Surrogate-model predictions

compound  system  method  remark  (-1/-2) double acceptor level above the valence band [eV]
AlN  Fe-for-Al substitution neighboring a Hf-for-Al substitution  ML-estimated hybrid DFT (HSE06)  shallow levels aren't counted  5.57